Machine-learning estimates, not calculations

Fm-3m Pd(100) on Cmce Bi2TeO6(110); surrogate r2SCAN+rVV10 (remark: this method failed a lab check: work of separation); work of separation 1.81 J/m²